Formula & Space group & Case & Theory & Remark & Result \\
\hline
Ca2Zn2In3 & Cmcm & (010) surface & ML-DFT (r2SCAN) & - & surface formation energy 0.75 J/m² \\
interface of In$_x$Ga$_{1-x}$As (x = 0.875) with In$_{0.1875}$Al$_{0.5625}$Ga$_{0.25}$Sb, (001) orientation, at the in-plane lattice constant of GaSb & - & - & ML-HSE06+SOC & this method failed a lab check & valence band offset E$_v$(first layer) − E$_v$(second layer) -0.39 eV \\